Compound & Space group & System & Theory & Result \\
\hline
Ba4Nb3GeSbAs3 & C2/c & - & ML-r2SCAN meta-GGA & formation energy from the elements -0.94 eV atom⁻¹ \\
As2 Mn1 S1 Si1 & P3m1 & temperature: 300 & ML-r²SCAN+rVV10 & directionally averaged lattice thermal conductivity κ$_l$ at 300 K for a monoisotopic composition (Peierls–Boltzmann equation, r2SCAN) 19.0 W/(m K) \\